Estimated by a model fitted to DFT

When Ca(111) on KTaO3(110) (cubic perovskite structure) is calculated with surrogate r²SCAN+rVV10 (remark: this method failed a lab check: a work of adhesion's change between two substrates), the W_sep is 1.4 J m-2.
When P-6m2 TaN(10-10) on Amm2 BaTiO3(100) is calculated with surrogate r²SCAN+rVV10 (remark: this method failed a lab check: work of separation), the W_sep is 2 J m-2.